# A fitted model's guesses for known or invented materials

Task: estimate the ML-r²SCAN+U+rVV10 result for Mn2IBr2F [P3m1, no. 156].
Answer: mh* (∥ c) 9.0 m_0

Q: What does ML-r²SCAN give for intermetallic Ba2LaAl9 [R-3m, no. 166]?
A: The C_abs/V of a small sphere in water (400–700 nm) is 12.7 μm²/μm³.